crystal & space group & case & functional & remark & result \\
\hline
Ti$_{3}$Ba$_{4}$O$_{10}$ & Fmm2, No. 42 & hydrogen in an interstitial position (H$_{i}$) & an ML model of the study of a defect (r2SCAN, against HSE06's band edges, with one trapped carrier's self-interaction removed) & further charges may be stable & defect formation energy E$_{f}$ (E$_{F}$ at midgap, most favorable chemical potentials) 0.35 eV \\
La9Y2Ga8Ge11 & C2/m & - & ML-r²SCAN & - & resistivity ρ at 300 K 86 micro-ohm cm \\
hexagonal WC (10$\bar{1}$1) with a pyrite-type CuS$_{2}$ (100) overlayer, coincidence cell 4 & - & - & ML-r2SCAN+rVV10 & this method failed a lab check & work of separation per unit area 3.12 J/m^2 \\
amorphous Hf$_{17.56}$Ta$_{9.43}$Al$_{4.55}$Zr$_{0.98}$O$_{67.48}$ & - & - & ML-r2SCAN with HSE06's shift & a learned potential made the glass; this method failed a lab check & estimated Tauc gap energy E$_{T}$ 4.95 eV \\
AuNaH$_{2}$ & R$\bar{3}$m, No. 166 & - & ML-r²SCAN & - & static dielectric constant κ 8.4 \\
AlNiTb$_{3}$O$_{7}$ & P6$_{3}$, No. 173 & - & ML-r2SCAN+U & - & effective mass (holes) 6.1 mₑ \\
BiScMg & Pbcn, No. 60 & - & ML-r2SCAN+rVV10 & - & estimated band gap 0.00 eV \\
interface of GaAs$_{1-x}$P$_{x}$ (x = 0.75) with Si$_{1-x}$Ge$_{x}$ (x = 0.96875) on a (110) ZnSe$_{0.9375}$Te$_{0.0625}$ substrate & - & - & ML-HSE06 + SOC & this method failed a lab check & valence band lineup (GaAs$_{0.25}$P$_{0.75}$ measured from Si$_{0.03125}$Ge$_{0.96875}$) -0.83 eV \\
SrS2O6 & Cmcm & (110) surface & ML-r2SCAN+rVV10 & - & VBM depth below vacuum 7.06 eV \\
amorphous germanium-antimony (15 at.% Ge and 85 at.% Sb) & - & - & an ML model of a learned potential & - & mass density ρ$_{m}$ 5.68 g/cc \\
ZrO$_{2}$ (110) (polar orthorhombic hafnia structure) with an Al (001) overlayer & - & - & ML-r2SCAN+rVV10 with HSE06 band edges & - & Φ$_{Bn}$ 1.30 eV \\
CrBa$_{3}$SbO$_{7}$ & I4mm, No. 107 & - & ML-r2SCAN+U & - & ΔH$_{f}$ -2.65 eV atom⁻¹ \\
Mo$_{2}$O$_{3}$ & P2$_{1}$/m, No. 11 & (102) slab & ML-r²SCAN & - & work function φ 4.28 eV \\
Sn$_{2}$Na$_{2}$Se$_{3}$ & P2$_{1}$/c, No. 14 & (010) slab & ML-r2SCAN+rVV10 & - & VBM depth below vacuum 4.55 eV \\
La$_{2}$S$_{3}$ & Fddd, No. 70 & - & ML-r²SCAN & - & direction-averaged coefficient of linear thermal expansion (CLTE) at 300 K 9.3 ppm/°C \\
PtGe$_{2}$ on top of O-terminated diamond (110) & - & - & ML-r²SCAN & - & specific interfacial energy 0.86 J/m^2 \\
LuAl3In4Te12 & R-3 & - & ML-r²SCAN & - & high-frequency dielectric constant 8.3 \\
stack with a mixed oxide of germanium (50%) and yttrium (50%) between amorphous SiO$_{2}$ and amorphous HfO$_{2}$ & - & - & ML-r²SCAN & a learned potential made the glass; this method failed a lab check; the HfO2 is largely crystalline & shift in threshold voltage -0.190 V \\
BaSiN$_{2}$ & Cmce, No. 64 & substitutional cerium on the barium site (Ce$_{Ba}$) & ML-HSE06 & further charges may be stable & charge-state transition level (+1/0) referenced to the VBM 3.12 eV \\
W$_{3}$Y$_{2}$O$_{12}$ & Pbcn, No. 60 & sulfur in an interstitial position (S$_{i}$), at the chemical potential limit most favorable to the defect & ML-r2SCAN with HSE06 band edges & further charges may be stable & midgap formation energy 2.54 eV \\
MoErO$_{4}$F & P2$_{1}$/c, No. 14 & substitutional cobalt on the molybdenum site (Co$_{Mo}$) & ML-HSE06 & further charges may be stable; 4f levels left out & charge-state transition level (0/-1) referenced to the VBM 1.82 eV \\
PRuSe & Pmc21 & - & ML-r²SCAN & - & resistivity ρ at 300 K 78 micro-ohm cm \\
interface of Hg$_{x}$Mg$_{1-x}$Se (x = 0.625) with MgS$_{1-x}$Te$_{x}$ (x = 0.5625) on a (110) GaSb substrate & - & - & ML-HSE06 + SOC & this method failed a lab check & valence band lineup (Hg$_{0.625}$Mg$_{0.375}$Se measured from MgS$_{0.4375}$Te$_{0.5625}$) 0.12 eV \\
ZnSi/amorphous SiO$_{2}$ stack & - & - & ML-r²SCAN & a learned potential made the glass; this method failed a lab check & Φ$_{m}$,eff 4.06 eV \\
Sb$_{2}$Pd$_{2}$CN & P$\bar{3}$, No. 147 & (10$\bar{1}$2) slab & ML-RPBE & - & N adsorption energy (RPBE) 1.43 eV \\
monoclinic BiVO$_{4}$ (010) with a hexagonal NbN (10$\bar{1}$0) overlayer & - & - & ML-r2SCAN+rVV10 & this method failed a lab check & work of separation per unit area 0.97 J/m^2 \\
hexagonal TaB$_{2}$ (0001)/rhombohedral KNdTe$_{2}$ (0001) interface & - & - & ML-r2SCAN+rVV10 with HSE06 band edges & this method failed a lab check; 4f levels left out & Φ$_{Bn}$ 1.90 eV \\
GaMnBr$_{4}$ & C2/m, No. 12 & - & ML-r2SCAN+rVV10 & - & ΔH$_{f}$ -0.97 eV atom⁻¹ \\
amorphous Al73Co27 oxide & - & - & ML-r2SCAN with HSE06's shift & a learned potential made the glass; this method failed a lab check & estimated Tauc gap energy E$_{T}$ 4.20 eV \\
SrErCoO4 & I4mm & (110) surface, from the bulk band edges & ML-r2SCAN+U & 4f levels left out & VBM depth below vacuum 5.81 eV \\
P$_{3}$N$_{5}$ & C2/c, No. 15 & - & ML-r²SCAN & - & static dielectric constant κ 8.5 \\
orthorhombic PdF$_{4}$ (100)/orthorhombic Ba$_{2}$ZnSb$_{2}$ (010), coincidence cell 2 & - & - & ML-r2SCAN+rVV10 with HSE06 band edges & - & valence band lineup (PdF$_{4}$ measured from Ba$_{2}$ZnSb$_{2}$) -2.05 eV \\